| compound | method | remark | electron barrier from the first layer into the second [eV] |
|---|---|---|---|
| Si1−xGex (x = 0.15625)/Si0.15625Ge0.8125Sn0.03125 grown on GaAs(110) | ML-HSE06 + SOC | this method failed a lab check | 0.37 |
| aluminum antimonide/Al0.6875Ga0.3125As0.625Sb0.375 grown on InP(001) | ML-HSE06 + SOC | this method failed a lab check | 0.08 |
| AlAs1−xSbx (x = 0.0625)/In0.125Ga0.875As0.625Sb0.375 grown on InP(001) | ML-HSE06 + SOC | this method failed a lab check | -0.29 |
| gallium antimonide/GaAs0.125P0.625Sb0.25 grown on InP(001) | ML-HSE06 + SOC | this method failed a lab check | -0.31 |
| indium phosphide/InxGa1−xAs (x = 0.3125) grown on GaAs(001) | ML-HSE06 + SOC | this method failed a lab check | -0.14 |
| Zn0.5625Cd0.4375S0.75Te0.25/gallium phosphide grown on GaP(001) | ML-HSE06 + SOC | this method failed a lab check | 0.46 |
| Al0.625Ga0.375As0.25Sb0.75/MgS1−xSex (x = 0.375) grown on InP(001) | ML-HSE06 + SOC | this method failed a lab check | -0.09 |
| In0.4375Al0.5625As/AlAs0.375Sb0.625 on InP(110) | ML-HSE06 + SOC | this method failed a lab check | 0.24 |
| In0.1875Ga0.8125As0.4375Sb0.5625/In0.3125Al0.1875Ga0.5As grown on GaSb(001) | ML-HSE06 + SOC | this method failed a lab check | -0.11 |
| AlxGa1−xAs (x = 0.3125)/Si1−xGex (x = 0.65625) grown on Si0.5Ge0.5(001) | ML-HSE06 + SOC | this method failed a lab check | -0.18 |
| aluminum arsenide/In0.5Al0.125Ga0.375As0.6875P0.3125 grown on GaAs(001) | ML-HSE06 + SOC | this method failed a lab check | -0.22 |
| InAs/In0.625Al0.25Ga0.125As0.6875Sb0.3125 on InAs(001) | ML-HSE06 + SOC | this method failed a lab check | 0.45 |
| Ge/In0.4375Al0.1875Ga0.375As on In0.125Al0.875As(001) | ML-HSE06 + SOC | this method failed a lab check | -0.09 |
| In0.3125Ga0.6875As0.25Sb0.75/GaAs1−xSbx (x = 0.9375) grown on Al0.5625Ga0.4375Sb(001) | ML-HSE06 + SOC | this method failed a lab check | 0.25 |
| ZnSe0.3125Te0.6875/In0.5Al0.1875Ga0.3125As on InP(001) | ML-HSE06 + SOC | this method failed a lab check | -0.84 |
| InAs1−xSbx (x = 0.25)/aluminum antimonide grown on InAs(001) | ML-HSE06 + SOC | this method failed a lab check | 1.29 |